Learned estimates of DFT results for known or invented materials (not first-principles results).

Task: estimate the ML-DFT-r2SCAN result for Y₂Hf₄Sc₄Ga₇Ge₆ (P1̄).
Answer: bulk elastic modulus 103 GPa

Task: estimate the ML-DD-RSH-CAM result for a Nb substitutional on Ti in ordered Hf₀.₇₅Ti₀.₂₅O₂ (P1̄) (remark: further charges may be stable).
Answer: (0/+1) donor level above the valence band 4.18 eV

Task: estimate the ML-DFT-r2SCAN result for the (001) surface of AgPdAl6 (P4/mmm).
Answer: work function φ 4.35 eV

Task: estimate the ML-DFT-r2SCAN result for Mg₂Zr₃Co₈SiGe₃ (Pm).
Answer: shear modulus 87 GPa

Task: estimate the ML-r2SCAN+rVV10 result for Pt3Sn(111) on NaTaO3(010) (orthorhombic perovskite structure) (remark: this method failed a lab check).
Answer: work of separation W_sep 0.67 J/m²

Q: What does ML-r2SCAN+U give for a (211)-oriented surface of V₂OCl₄ (P4₂/mmc) (from the bulk band edges)?
A: The valence band maximum below the vacuum level is 6.76 eV.

Q: What does ML-DFT-r2SCAN give for Rb₂Ba(CO₃)₂ (R3̄m)?
A: The mh* is 3.05 m_0.

Q: What does ML-r2SCAN with HSE06 band edges give for a Mg substitutional on Ga in Ba₂GaNbO₆ (Fm3̄m) (at the allowed chemical potentials that minimize its formation energy) (remark: further charges may be stable)?
A: The ΔHf (EF = E_VBM + Eg/2) is -0.64 eV.

Task: estimate the ML-r2SCAN+rVV10 with HSE06 band edges result for Ba₄Sb₂O (001) contacted by NbAs (103) (remark: this method failed a lab check).
Answer: φBn 0.57 eV

Task: estimate the ML-DFT-r2SCAN result for a (010)-oriented surface of ScGa₂Al (Cmcm).
Answer: γ_surf 1.10 J/m²

Task: estimate the ML-HSE06 + spin-orbit coupling result for the interface of Ge with InₓGa₁₋ₓP (x = 0.5625) (substrate: Ge(001)) (remark: this method failed a lab check).
Answer: conduction-band offset (In₀.₅₆₂₅Ga₀.₄₃₇₅P minus Ge) 0.14 eV

Q: What does ML-DFT-HSE06 give for a (010)-oriented surface of Rb₃Al₃Ga₆F₂₈ (Cmcm) (from the bulk band edges)?
A: The valence band maximum below the vacuum level is 7.24 eV.

Q: What does ML-DFT-r2SCAN give for MgW on top of HfO₂ (remark: a learned potential made the glass)?
A: The unrelaxed work of separation is 2.02 J/m².

Task: estimate the ML-DFT-r2SCAN result for a (001)-oriented surface of ordered GaI₂.₅Cl₀.₅ (P2₁/m).
Answer: valence band maximum below the vacuum level 6.75 eV

Q: What does ML-r2SCAN+rVV10 give for the Fe (110)/WSi₂ (001) interface (remark: this method failed a lab check)?
A: The work of separation W_sep is 4.29 J/m².

Task: estimate the ML-r2SCAN+rVV10 with HSE06 band edges result for ZnO (101̄0)/Rb₂S (110).
Answer: valence-band offset (ZnO minus Rb₂S) -1.04 eV

Q: What does ML-r2SCAN+rVV10 give for melt-quenched amorphous Si₀.₃₂Al₀.₃B₀.₂₈Zn₀.₁O₁.₆₁ (remark: a learned potential made the glass)?
A: The energy of formation ΔEf is -2.79 eV/atom.

Task: estimate the ML-HSE06 + spin-orbit coupling result for the interface of In₀.₅Al₀.₄₃₇₅Ga₀.₀₆₂₅As with InₓGa₁₋ₓP (x = 0.8125) (substrate: GaAs(001)) (remark: this method failed a lab check).
Answer: conduction-band offset (In₀.₈₁₂₅Ga₀.₁₈₇₅P minus In₀.₅Al₀.₄₃₇₅Ga₀.₀₆₂₅As) -0.14 eV

Q: What does ML-DFT-r2SCAN give for a (101̄1)-oriented surface of Ga₃Se₄ (R3̄)?
A: The r2SCAN-calculated hydrogen adsorption energy ΔE_H is 0.12 eV.

Task: estimate the ML-DFT-r2SCAN result for melt-quenched amorphous Ti₀.₄₆Zr₀.₃₇Nb₀.₁₇O₂.₀₈₅ (remark: a learned potential made the glass).
Answer: static dielectric constant ε0 26.6

Q: What does ML-DFT-r2SCAN give for a neutral Zn vacancy in IrAg₂Zn₃ (Cmmm) (Zn-rich regime)?
A: The E_f is 1.03 eV.

Q: What does ML-r2SCAN+rVV10 give for BaSnP (P2/m)?
A: The bulk elastic modulus is 37.4 GPa.

Task: estimate the ML-DFT-r2SCAN result for the (001) surface of Cs3FeSe3 (Cmce).
Answer: γ_surf 0.17 J/m²

Task: estimate the ML-DFT-r2SCAN result for a solid solution of hydrogen in copper at a temperature of 800 K.
Answer: GB segregation free energy -0.20 eV

Q: What does ML-DFT-r2SCAN give for Er₃CuAsS₇ (P6₃)?
A: The static dielectric constant ε0 is 16.6.

Q: What does ML-r2SCAN+rVV10 give for a (105)-oriented surface of Sc₃CoO₄ (Immm)?
A: The work function φ is 2.81 eV.

Q: What does ML-DFT-r2SCAN give for Fe2Pd3Pt2Rh13 (P-1)?
A: The bulk elastic modulus is 245 GPa.

Q: What does ML-DFT-r2SCAN give for PtGaTaO₆ (P4₂nm)?
A: The predicted band gap is 1.54 eV.

Task: estimate the ML-PBE0 result for SrZnCr₂O₈ (C2/m).
Answer: predicted band gap 4.67 eV

Q: What does ML-DFT-r2SCAN give for amorphous Si97N3 oxynitride with 16% N (remark: a learned potential made the glass)?
A: The static dielectric constant ε0 is 4.55.

Q: What does ML-r2SCAN+rVV10 with HSE06 band edges give for the Au (100)–single-layer WSSe (S side down) interface (remark: this method failed a lab check)?
A: The φBn is 0.66 eV.

Task: estimate the ML-r2SCAN+rVV10 result for amorphous La-Lu-Bi-Hf-O (cation ratio La:Lu:Bi:Hf = 63:19:9:9) (remark: a learned potential made the glass).
Answer: energy of formation ΔEf -3.48 eV/atom